Task: estimate the ML-r2SCAN+rVV10 with HSE06 band edges result for a K3OI(110) [Pm-3m]/Y2O3(110) [Ia-3] heterostructure.
Answer: Ev(film) - Ev(substrate) 1.89 eV

Q: What does ML-r2SCAN+rVV10 with HSE06 band edges give for a ZnAl2S4(111) [Fd-3m]/WS2(0001) [P63/mmc] heterostructure, fit 2?
A: The Ev(film) - Ev(substrate) is 0.12 eV.

Task: estimate the ML-r2SCAN+rVV10 with HSE06 band edges result for a GeTe(11-20) [R3m]/Rb2CaH4(001) [I4/mmm] heterostructure.
Answer: Ev(film) - Ev(substrate) 0.89 eV

Task: estimate the ML-r2SCAN+rVV10 with HSE06 band edges result for F-43m InP(110) on I41/a BaMoO4(112).
Answer: Ev(film) - Ev(substrate) 3.40 eV

Task: estimate the ML-r2SCAN+rVV10 with HSE06 band edges result for a KLaO2(10-14) [R-3m]/ZnS(110) [F-43m] heterostructure.
Answer: Ev(film) - Ev(substrate) -0.27 eV

Q: What does ML-r2SCAN+rVV10 with HSE06 band edges give for a BN(0001) [P63/mmc]/KBr(100) [Fm-3m] heterostructure?
A: The Ev(film) - Ev(substrate) is -0.14 eV.

Q: What does ML-r2SCAN+rVV10 with HSE06 band edges give for a PbS(100) [Fm-3m]/HfO2(001) [P42/nmc] heterostructure?
A: The Ev(film) - Ev(substrate) is 3.73 eV.

Task: estimate the ML-r2SCAN+rVV10 with HSE06 band edges result for R-3c Ga2O3(10-11) on R3m MoS2(0001).
Answer: Ev(film) - Ev(substrate) -3.06 eV

Task: estimate the ML-r2SCAN+rVV10 with HSE06 band edges result for a Bi2Se3(0001) [R-3m]/ZnO(10-10) [P63mc] heterostructure.
Answer: Ev(film) - Ev(substrate) 0.58 eV

Task: estimate the ML-r2SCAN+rVV10 with HSE06 band edges result for a TlCl(100) [Pm-3m]/MoTe2(0001) [P63/mmc] heterostructure.
Answer: Ev(film) - Ev(substrate) -0.14 eV

Q: What does ML-r2SCAN+rVV10 with HSE06 band edges give for a NaCl(100) [Fm-3m]/Rb2PtS2(001) [Immm] heterostructure, fit 2?
A: The Ev(film) - Ev(substrate) is -4.45 eV.

Task: estimate the ML-r2SCAN+rVV10 with HSE06 band edges result for a PbS(100) [Fm-3m]/AgLaOS(001) [P4/nmm] heterostructure.
Answer: Ev(film) - Ev(substrate) 0.33 eV